Rough figures, taken from calculations and perturbed at random

Compound & Space group & Case & Theory & Remark & Result \\
\hline
CuAu-I ordered InGaAs2 & - & V_As vacancy paired with a vacancy on the Ga site, an ordered alloy & approximate HSE06 & - & location of ε(0/-2) above the valence band edge 0.51 eV \\
zinc-blende GaAs & F-43m & complex of a single N atom replacing As and Cu at a site normally held by Ga at nearest-neighbour separation & approximate HSE06 & - & ε(0/-1) above the valence band maximum 0.39 eV \\
monoclinic HfO2 & P21/c & substitutional Nb on the Hf sublattice beside Ba at a Hf site & approximate HSE06 & the host may rearrange around Ba_Hf–Nb_Hf(+2); a lower state of Ba_Hf–Nb_Hf(+2) may be missing; the host may rearrange around Ba_Hf–Nb_Hf(+1) & transition level above valence band (+2/+1) 0.8 eV \\
α-Al2O3 & - & Zn atom occupying an Al site beside Si replacing an Al atom & approximate HSE06 & - & thermodynamic charge transition level (+2/+1) from the valence band -0.07 eV \\
β-Ga2O3 & - & single Ca atom replacing Ga and one Sn atom in place of a host Ga atom on neighbouring sites & approximate HSE06 & - & transition level above valence band (+1/0) 0.55 eV \\
cubic Y2O3 & Ia-3 & one Hf atom in place of a host Y atom paired with one Al atom in place of a host Y atom at nearest-neighbour distance & approximate HSE06 & - & transition level above valence band (+2/+1) 0.84 eV \\
zircon, ZrSiO4 & - & vacancy of O next to interstitial H & approximate HSE06 & - & transition level above valence band (-1/-2) 5.12 eV \\
Si2N2O & Cmc21 & B on the Si site next to P on the Si site & approximate HSE06 & - & 0/-2 charge-state transition energy above the VBM 5.71 eV \\
wurtzite AlN & - & Zr-on-Al substitution next to the N interstitial & approximate HSE06 & - & transition level above valence band (0/-2) 3.88 eV \\
β-Si3N4 & - & C_N-O_N pair & approximate HSE06 & C_N–O_N(-1) has rearranged away from the named sites; the host may rearrange around C_N–O_N(-1) & energy of the 0/-1 transition above the valence band top 4.1 eV \\
diamond-cubic Ge & Fd-3m & substitutional As on the Ge sublattice next to a V_Ge vacancy & approximate HSE06 & - & energy of the -1/-2 transition above the valence band top 0.84 eV \\
hexagonal La2O3 & - & N in place of one O atom paired with a H_i interstitial & approximate HSE06 & the host may rearrange around N_O–H_i(+6); N_O–H_i(+6) may not be converged; N_O–H_i(+5) may not be converged & location of ε(+6/+5) above the valence band edge 1.1 eV \\